Neural-network predictions for possibly hypothetical materials (not first-principles results):

According to ML-DFT (r2SCAN), the neutral O vacancy in Ba3Ge6Bi4O21 (space group P-1, no. 2) (O-rich) has a defect formation enthalpy ΔHf of 3.0 eV. According to ML-r2SCAN with HSE06 band edges, the diamond(111)/La5Si3 interface (remark: this method failed a lab check) has an electron injection barrier of 4.0 eV. At the ML-DFT (r2SCAN) level, FeRhF6 (space group R-3, no. 148) (at 300 K) shows a kL (no isotope scattering) of 14 W/(m K). At the ML model of a dielectric-dependent hybrid+SOC level, the KNbO3/BiSc0.75Al0.25O3 heterojunction, pseudomorphic on NdGaO3(001) (remark: this method failed a lab check) shows a conduction band offset (second layer relative to the first layer) of 1.4 eV. According to ML-r2SCAN+rVV10, the (110) surface of LiMg4Zn2AlTe8 (space group P-1) (from the bulk band edges) has an IP of 5.9 eV. At the ML-r2SCAN+U level, Ru and Ni on each other's sites in Sr2NiRuO6 (space group P21/c) (charge: 0) shows an energy required to interchange two atoms on nearby lattice sites of 1.3 eV. At the ML-r2SCAN+rVV10 with HSE06 band edges level, ML HfS2 in contact with Cu(110) (remark: this method failed a lab check) shows an electron injection barrier of 0.3 eV. At the ML-r2SCAN with HSE06's shift level, amorphous P54La46 oxide (remark: a learned potential made the glass; this method failed a lab check) shows a predicted Tauc bandgap Eg of 6.6 eV. According to ML-HSE06+SOC, In0.3125Ga0.6875As0.4375P0.5625/In0.625Al0.375P0.5Sb0.5 on InP(001) (remark: this method failed a lab check) has a valence band offset (first layer relative to the second layer) of -0.3 eV. According to ML-DFT (PBEsol), La2Th3CN4 (space group Fmmm, no. 69) has a shear elastic modulus of 82 GPa. According to ML-r2SCAN with HSE06 band edges, the Si(001)/Ti3AlC2 interface, with Hf segregation (remark: this method failed a lab check) has an electron injection barrier of 0.3 eV. According to ML-r2SCAN+rVV10, bilayer FeI2 (remark: this method failed a lab check) has a work of adhesion (Wad) of 0.22 J m-2.